Estimated by a model fitted to DFT

ML-r²SCAN+rVV10 run on nickel monosilicide (011) (MnP structure) with a thallium(0001) overlayer (remark: this method has passed no lab check, and failed one on pairs that react) finished: work of separation = 1.43 J/m²
ML-r²SCAN+rVV10 run on Pm-3m YMg(100) on Fddd TiSi2(111) finished: work of separation = 3.08 J/m²
ML-r²SCAN+rVV10 run on cubic ScPd3(100) grown on cubic Pd3Sn(111) finished: work of separation = 3.26 J/m²
ML-r²SCAN+rVV10 run on P63/mmc Hf(10-11) on P-421m BaTe3(100) (remark: this method failed a lab check: work of separation) finished: work of separation = 2.88 J/m²
ML-r²SCAN+rVV10 run on monoclinic calcium orthovanadate (11-2) grown on orthorhombic silver(III) oxide (010) finished: work of separation = 1.57 J/m²
ML-r²SCAN+rVV10 run on rhombohedral Ti5Al2C3(0001) grown on orthorhombic platinum silicide (011) finished: work of separation = 4.05 J/m²
ML-r²SCAN+rVV10 run on cubic silver(111) grown on cubic indium arsenide (111)A (remark: this method failed a lab check: work of separation) finished: work of separation = 1.09 J/m²
ML-r²SCAN+rVV10 run on cubic MgAu(111) grown on trigonal magnesium antimonide (10-11) (remark: this method failed a lab check: work of separation) finished: work of separation = 1.23 J/m²
ML-r²SCAN+rVV10 run on trigonal CaZn2As2(0001) grown on rhombohedral alumina(0001) finished: work of separation = 1.03 J/m²
ML-r²SCAN+rVV10 run on Fm-3m Pd(100) on Pm-3n Mo3Ga(110) finished: work of separation = 4.84 J/m²
ML-r²SCAN+rVV10 run on hexagonal Zr2InN(0001) grown on tetragonal CoGa3(111) finished: work of separation = 3.65 J/m²
ML-r²SCAN+rVV10 run on hexagonal Ti2GaC(0001) grown on cubic hafnium oxide (111) (remark: this method failed a lab check: work of separation) finished: work of separation = 2.35 J/m²
ML-r²SCAN+rVV10 run on rhombohedral bismuth selenide (0001) grown on hexagonal CaAgP(10-10) finished: work of separation = 0.77 J/m²
ML-r²SCAN+rVV10 run on hexagonal ZrNi3(0001) grown on cubic PdCu3(110) finished: work of separation = 3.56 J/m²
ML-r²SCAN+rVV10 run on Pm-3m TmIn3(110) on I4/mmm In(110) finished: work of separation = 1.43 J/m²
ML-r²SCAN+rVV10 run on cubic HfMo2(110) grown on cubic LaRh2(110) finished: work of separation = 5.1 J/m²
ML-r²SCAN+rVV10 run on Imm2 Cu2SnTe3(010) on Fd-3m CoCr2O4(110) (remark: this method failed a lab check: work of separation) finished: work of separation = 1.03 J/m²
ML-r²SCAN+rVV10 run on RuAl(110) on SnO2(110) (rutile structure) (remark: this method failed a lab check: a work of adhesion's change between two substrates) finished: work of separation = 2.32 J/m²
ML-r²SCAN+rVV10 run on R-3m B13C2(0001) on P63/mmc InGaO3(0001) (remark: this method failed a lab check: work of separation) finished: work of separation = 3.18 J/m²
ML-r²SCAN+rVV10 run on cubic iron(110) grown on orthorhombic Cu2HgSiS4(010) (remark: this method failed a lab check: work of separation) finished: work of separation = 1.97 J/m²
ML-r²SCAN+rVV10 run on Pnma HfSi(001) on Fm-3m LiI(110) (remark: this method failed a lab check: work of separation) finished: work of separation = 0.5 J/m²
ML-r²SCAN+rVV10 run on hexagonal LaGa2(0001) grown on cubic PdCu3(100) finished: work of separation = 3.09 J/m²
ML-r²SCAN+rVV10 run on tetragonal MnIr(110) grown on cubic yttrium dihydride (110) finished: work of separation = 2.59 J/m²
ML-r²SCAN+rVV10 run on cubic tin telluride (110) grown on tin selenide (100) (Pnma) finished: work of separation = 0.41 J/m²
ML-r²SCAN+rVV10 run on tetragonal Ba2ZrS4(001) grown on tetragonal Sr4As2O(001) finished: work of separation = 1.14 J/m²
ML-r²SCAN+rVV10 run on I-42d ZnSnAs2(110) on I4/mmm SnF4(001) finished: work of separation = 0.34 J/m²
ML-r²SCAN+rVV10 run on CuZn(110) on OsB2(210) (ruthenium diboride structure) (remark: this method has passed no lab check, and failed one on pairs that react) finished: work of separation = 2.91 J/m²
ML-r²SCAN+rVV10 run on hexagonal hafnium(10-11) grown on trigonal magnesium bromide (0001) (remark: this method failed a lab check: work of separation) finished: work of separation = 0.37 J/m²
ML-r²SCAN+rVV10 run on Fm-3m HfC(100) on Pm-3m Cu3Au(100) finished: work of separation = 2.7 J/m²
ML-r²SCAN+rVV10 run on rhombohedral barium hexafluoronickelate(IV) (11-20) grown on hexagonal beryllium oxide (11-20) finished: work of separation = 0.54 J/m²
ML-r²SCAN+rVV10 run on cubic NdZn(110) grown on cubic barium zirconate (110) (remark: this method failed a lab check: work of separation) finished: work of separation = 1.39 J/m²
ML-r²SCAN+rVV10 run on SnO2-ended barium stannate (001) (cubic perovskite structure) with an indium(101) overlayer (remark: this method failed a lab check: a work of adhesion's change between two substrates) finished: work of separation = 1.15 J/m²